Predictions of a model fitted to DFT for possibly hypothetical materials:

formula, space group, functional, remark, result
cubic ZnGa2O4(111) deposited on tetragonal Nb3B2(110), -, ML-r2SCAN+rVV10, this method failed a lab check, ideal work of separation (W_sep) 3.75 J/m2
lanthanum fluoride (LaF3), P6_3/m, ML-r2SCAN+rVV10, -, formation energy from the elements -3.92 eV atom⁻¹
interface between Re2P and AlN(0001), -, ML-r2SCAN with HSE06 band edges, this method failed a lab check, Schottky barrier Φ_n 2.25 eV
monolayer GeS in contact with graphite, -, ML-r2SCAN+rVV10 with HSE06 band edges, this method failed a lab check, Schottky barrier Φ_n 1.55 eV